Surrogate-model predictions

formula & functional & remark & work of separation [J/m2] \\
\hline
YB12(111)/CaO2H2(0001) junction & ML-estimated r2SCAN+rVV10 & this method failed a lab check: work of separation & 0.36 \\
Al(100)/TiH2(101) junction & ML-estimated r2SCAN+rVV10 & - & 1.92 \\